Rough figures, taken from calculations and perturbed at random

With approximate HSE06, we obtain for diffusion of the Sc_Y-v_Y complex in YOF (R-3m) (rhombohedral, q = -3) a barrier to migration along the (0 0 1) plane of 3.4 eV.